AgTaO3/Sr0.5Ca0.5HfO3 on YInO3(001) by an ML model of a dielectric-dependent hybrid+SOC (remark: this method failed a lab check) → electron barrier from the first layer into the second 2.3 eV
Sr0.5Pb0.5TiO3–SrHf0.25Ti0.75O3 heterointerface grown on Ba0.5Sr0.5Zr0.5Ti0.5O3(001) by an ML model of a dielectric-dependent hybrid+SOC (remark: this method failed a lab check) → electron barrier from the first layer into the second 0.2 eV